Estimates, from a fitted model

# ML-estimated polycrystalline bulk modulus [GPa]; ML-estimated Debye temperature θ_D [kelvins]; ML-estimated volume per atom [Å^3]
AlCoS2 = 78 405 16.15
Re0.24W0.76B2 = 345 620 8.95
K5Eu2Fe8BAs10 = 38.2 225 22.1
GdPt3B0.7Sn0.3 = 180 244 16.34
Co3AgIF13 = 35.8 263 13.96
LiInC4N4 = 13.2 151 21.2
RhLaGe2 = 108 280 20.4
VSbS4 = 30.6 237 21.4
Zn3P = 60 305 18.01
Cs2TeF6 = 15.7 153 20.7
Rh3Ge2S2 = 136 344 15.70
Ce3Lu4Ge7O23 = 136 400 13.63
Pr2CuN2O = 132 357 15.19
TiZrMgC = 104 453 16.54
Eu6Ni2Sn6Se2O27 = 139 405 13.08
Pr1.6La0.4MgGe2 = 68 307 24.9